Estimates, from a fitted model

In KCsNaLaCl$_{6}$, ML-estimated band gap is 6.6 eV.

At room temperature, RbZnO$_{2}$ has an ML-estimated formation enthalpy of -1.50 eV per atom.